Surrogate-model predictions for materials that may not exist (not calculations)

With ML-r2SCAN with HSE06 band edges, we obtain for a Te vacancy defect in CaY2Te4 in C2/m, no. 12 (at the chemical potential limit most favorable to the defect) (remark: further charges may be stable) a midgap formation energy of 1.28 eV.

Calculations on a Ga substitutional on P in ZnP2 in P21/c, no. 14 with an ML model of the study of a defect (r2SCAN, against HSE06's band edges) (remark: further charges may be stable) yield a ΔH_f of the defect at E_F = E_VBM + E_g/2 in its most favorable growth limit of 1.52 eV.